Surrogate-model predictions

Within surrogate r²SCAN+rVV10, P6/mmm YCo5(11-21) on P63/mmc Zr(10-11) is found to have a work of separation per unit area of 4.22 J/m².
Ca(111) on ZrSi2(001) (C49 structure) was studied in surrogate r²SCAN+rVV10 (remark: this method has passed no lab check, and failed one on pairs that react), where its interface separation energy equals 1.9 J/m².
Within surrogate r²SCAN+rVV10, trigonal Sb₂Te (0001) grown on orthorhombic LaFeO₃ (100) (remark: this method failed a lab check: work of separation) is found to have a work of separation per unit area of 0.44 J/m².
trigonal MgCl₂ (0001) grown on tetragonal MgF₂ (101) was studied in surrogate r²SCAN+rVV10, where its work of separation per unit area equals 0.18 J/m².
Fm-3m LiF(100) on Fd-3m ZnAl2O4(110) was studied in surrogate r²SCAN+rVV10, where its work of separation per unit area equals 0.68 J/m².
Within surrogate r²SCAN+rVV10, cubic TmIn₃ (111) grown on GaSe (0001) [P6̄m2] (remark: this method failed a lab check: work of separation) is found to have a work of separation per unit area of 0.51 J/m².
tetragonal NbIr (101) grown on cubic CaS (100) was studied in surrogate r²SCAN+rVV10 (remark: this method failed a lab check: work of separation), where its work of separation per unit area equals 1.03 J/m².
cubic SrS (100) grown on orthorhombic Sr₃As₄ (110) was studied in surrogate r²SCAN+rVV10, where its work of separation per unit area equals 0.54 J/m².
Within surrogate r²SCAN+rVV10, hexagonal Co (101̄1) grown on tetragonal Ta₂Ni (110) is found to have a work of separation per unit area of 5.3 J/m².
Within surrogate r²SCAN+rVV10, cubic LuPd (110) grown on orthorhombic Sc₂Se₃ (001) (remark: this method failed a lab check: work of separation) is found to have a work of separation per unit area of 1.31 J/m².
Within surrogate r²SCAN+rVV10, tetragonal AgGaSe₂ (101) grown on cubic BaSnO₃ (110) is found to have a work of separation per unit area of 0.7 J/m².
P63/mmc Ti(10-11) on P-31m Ta2N(0001) was studied in surrogate r²SCAN+rVV10, where its work of separation per unit area equals 6.16 J/m².